a-Si₃₀.₅Mg₁₀.₂O₃₅.₆N₂₃.₇ | ML-r2SCAN meta-GGA (remark: a learned potential made the glass) | static dielectric constant 7.5
amorphous molybdenum-arsenic-selenium-sulfur (29 at.% Mo, 17 at.% As, 31 at.% Se and 23 at.% S) | ML-r2SCAN meta-GGA (remark: a learned potential made the glass) | static dielectric constant 14
amorphous silver-germanium-tellurium (53 at.% Ag, 42 at.% Ge and 5 at.% Te) | ML-r2SCAN meta-GGA (remark: a learned potential made the glass) | static dielectric constant 24
a-Si₃₆.₉B₄.₆O₁₄N₄₄.₅ | ML-r2SCAN meta-GGA (remark: a learned potential made the glass) | static dielectric constant 7.3
a-Si₂₇.₂La₈.₈B₄O₃₃N₂₇ | ML-r2SCAN meta-GGA (remark: a learned potential made the glass) | static dielectric constant 11
a-Al₂₇.₇Ti₈.₂Sr₃.₁O₆₁ | ML-r2SCAN meta-GGA (remark: a learned potential made the glass) | static dielectric constant 12
amorphous silicon-phosphorus-carbon (52 at.% Si, 38 at.% P and 10 at.% C, mass density 1.925 g cm⁻³) | ML-r2SCAN meta-GGA (remark: a learned potential made the glass) | static dielectric constant 14
amorphous Zr-doped Al₂O₃ (8 cation % Zr) | ML-r2SCAN meta-GGA (remark: a learned potential made the glass) | static dielectric constant 10
a-Si₁₅.₈B₁₃.₃Al₇.₇O₆₃.₂ | ML-r2SCAN meta-GGA (remark: a learned potential made the glass) | static dielectric constant 4.2
amorphous Se46Al45B9 oxide | ML-r2SCAN meta-GGA (remark: a learned potential made the glass) | static dielectric constant 7.0
amorphous Si/Sn-doped ZnO (17 cation % Si and 7 cation % Sn) | ML-r2SCAN meta-GGA (remark: a learned potential made the glass) | static dielectric constant 11
amorphous silicon-antimony-tellurium (9 at.% Si, 45 at.% Sb and 46 at.% Te) | ML-r2SCAN meta-GGA (remark: a learned potential made the glass) | static dielectric constant 33
amorphous As26Ge26Se48 | ML-r2SCAN meta-GGA (remark: a learned potential made the glass) | static dielectric constant 12
amorphous Sn8Te60Se32 | ML-r2SCAN meta-GGA (remark: a learned potential made the glass) | static dielectric constant 29
amorphous Lu55Hf45 oxide | ML-r2SCAN meta-GGA (remark: a learned potential made the glass) | static dielectric constant 17
amorphous silver-phosphorus-selenium (18 at.% Ag, 36 at.% P and 46 at.% Se) | ML-r2SCAN meta-GGA (remark: a learned potential made the glass) | static dielectric constant 17